ZnMn3F8(1 3 1) (C222, #21), from the bulk band edges
functional: ML-r²SCAN
ionization potential: 6.47 eV

TlPbPO4(1 0 1) (P2_1/m, #11), from the bulk band edges
functional: ML-HSE
ionization potential: 6.14 eV